{"formula": "Al2O3/largely disordered CrHf interface", "xc": "ML-r2SCAN", "remark": "a learned potential made the glass; this method failed a lab check", "WF_eff [eV]": 3.53}
{"formula": "Sb3Ir on amorphous HfO2", "xc": "ML-r2SCAN", "remark": "a learned potential made the glass; this method failed a lab check", "WF_eff [eV]": 4.76}
{"formula": "Ti3Si on amorphous ZrO2", "xc": "ML-r2SCAN", "remark": "a learned potential made the glass; this method failed a lab check", "WF_eff [eV]": 3.78}
{"formula": "Al2O3/Mg interface, with 7 O/nm² at the interface", "xc": "ML-r2SCAN", "remark": "a learned potential made the glass; this method failed a lab check", "WF_eff [eV]": 3.21}
{"formula": "Al2O3/Y3Co interface", "xc": "ML-r2SCAN", "remark": "a learned potential made the glass; this method failed a lab check", "WF_eff [eV]": 3.36}
{"formula": "HfSiO4/Sc3Mo interface, with 7 O/nm² at the interface", "xc": "ML-r2SCAN", "remark": "a learned potential made the glass; this method failed a lab check", "WF_eff [eV]": 3.66}
{"formula": "ZrO2/crystalline Cr3Al interface, with 7 O/nm² at the interface", "xc": "ML-r2SCAN", "remark": "a learned potential made the glass; this method failed a lab check", "WF_eff [eV]": 4.25}
{"formula": "ZrO2/Ru3Tl interface", "xc": "ML-r2SCAN", "remark": "a learned potential made the glass; this method failed a lab check", "WF_eff [eV]": 4.24}